Surrogate-model predictions

At the ML-estimated r2SCAN+rVV10 level, Fddd TiGe2(001) on P-3m1 HfS2(0001) (remark: this method failed a lab check: work of separation) shows a work of interfacial separation of 0.62 J m-2.
At the ML-estimated r2SCAN+rVV10 level, rock-salt LiI(111) on top of cubic PbSe(100) shows a work of interfacial separation of 0.37 J m-2.
According to ML-estimated r2SCAN+rVV10, orthorhombic GaO2H(100) on top of cubic BaF2(111) has a work of interfacial separation of 0.65 J m-2.
At the ML-estimated r2SCAN+rVV10 level, orthorhombic CaAg(001) on top of cubic VN(100) shows a work of interfacial separation of 1.43 J m-2.
At the ML-estimated r2SCAN+rVV10 level, orthorhombic Ta3S2(010) on top of hexagonal Ru(0001) shows a work of interfacial separation of 1.71 J m-2.
According to ML-estimated r2SCAN+rVV10, fcc Cu(111) on top of rhombohedral Ni3Se2(11-20) has a work of interfacial separation of 3.03 J m-2.
At the ML-estimated r2SCAN+rVV10 level, hexagonal Hf5Si3(10-10) on top of ilmenite-type CaSnO3(10-14) (remark: this method failed a lab check: work of separation) shows a work of interfacial separation of 3.25 J m-2.
At the ML-estimated r2SCAN+rVV10 level, R-3m RbNdS2(10-14) on Pm-3m CsAu(110) shows a work of interfacial separation of 0.43 J m-2.
According to ML-estimated r2SCAN+rVV10, I41md NbAs(001) on Fm-3m Ir2P(111) has a work of interfacial separation of 4.78 J m-2.
At the ML-estimated r2SCAN+rVV10 level, Pa-3 RuTe2(110) on Pnma BaCeO3(001) shows a work of interfacial separation of 0.87 J m-2.
At the ML-estimated r2SCAN+rVV10 level, hexagonal Ti2InN(0001) on top of tetragonal TaO2(110) shows a work of interfacial separation of 3.47 J m-2.
At the ML-estimated r2SCAN+rVV10 level, tetragonal FePd(101) on top of anti-ThCr2Si2-type Gd2BiO2(001) shows a work of interfacial separation of 2.94 J m-2.
According to ML-estimated r2SCAN+rVV10, C15 HfMo2(111) on top of hexagonal Ta2GaC(0001) has a work of interfacial separation of 6.26 J m-2.
At the ML-estimated r2SCAN+rVV10 level, hexagonal Ti2AlC(0001) on top of cubic K2Pt(111) (remark: this method failed a lab check: work of separation) shows a work of interfacial separation of 2.15 J m-2.
According to ML-estimated r2SCAN+rVV10, CsCl-type NdCd(100) on top of orthorhombic IrSi(011) has a work of interfacial separation of 3.43 J m-2.
At the ML-estimated r2SCAN+rVV10 level, bcc Mo(100) on top of chalcopyrite-type CuPN2(110) (remark: this method failed a lab check: work of separation) shows a work of interfacial separation of 3.9 J m-2.